ML estimates (not first-principles results):

According to ML-r2SCAN+rVV10, antifluorite Ir2P(110) grown on orthorhombic Cs2S3(010), fit 2 has an interface dipole of 2.61 eV.

At the ML-r2SCAN+rVV10 level, Fm-3m CdF2(110) on Pnnm FeAs2(101) shows an interface dipole of -0.47 eV.

At the ML-r2SCAN+rVV10 level, C2/c SnNb2O6(001) on P63/mmc MoTe2(0001) shows an interface dipole of 0.18 eV.

At the ML-r2SCAN+rVV10 level, Cmcm CsCuO(100) on P21/c Bi2O3(010) shows an interface dipole of -0.75 eV.